Estimates for ideal, clean interfaces

{"compound": "P4₂/mnm TiO₂(100) covered by Fm3̄m LuS(100)", "method": "ML-predicted r2SCAN+rVV10", "remark": "this method failed a lab check: work of separation", "work per unit area to separate the interface into two free surfaces [J/m^2]": 1.6}
{"compound": "I4̄2m Cu₂ZnSiTe₄(110) covered by Fm3̄m Rb₂SnCl₆(110)", "method": "ML-predicted r2SCAN+rVV10", "work per unit area to separate the interface into two free surfaces [J/m^2]": 0.3}
{"compound": "I4/mcm Cr₅B₃(001) covered by Cmcm YGe₃(010)", "method": "ML-predicted r2SCAN+rVV10", "work per unit area to separate the interface into two free surfaces [J/m^2]": 5.3}
{"compound": "Zn(0001) on HfO2(100) (polar orthorhombic hafnia structure)", "method": "ML-predicted r2SCAN+rVV10", "remark": "this method failed a lab check: a work of adhesion's change between two substrates", "reversible work per unit area to separate the interface into two free surfaces [J/m^2]": 0.6}
{"compound": "Cmc2₁ Cs₂Se₃(110) covered by C2/m NbAs₂(201̄)", "method": "ML-predicted r2SCAN+rVV10", "remark": "this method failed a lab check: work of separation", "work per unit area to separate the interface into two free surfaces [J/m^2]": 0.6}
{"compound": "Cmcm ScGe(010) covered by P2₁3 RhSi(110)", "method": "ML-predicted r2SCAN+rVV10", "work per unit area to separate the interface into two free surfaces [J/m^2]": 2.2}
{"compound": "Fm3̄m Be₂C(111) covered by I4/mmm TiAl₃(001)", "method": "ML-predicted r2SCAN+rVV10", "remark": "this method failed a lab check: work of separation", "work per unit area to separate the interface into two free surfaces [J/m^2]": 2}
{"compound": "Pnma PdSi(111) on Fm-3m HfN(100)", "method": "ML-predicted r2SCAN+rVV10", "work per unit area to separate the interface into two free surfaces [J/m^2]": 2.2}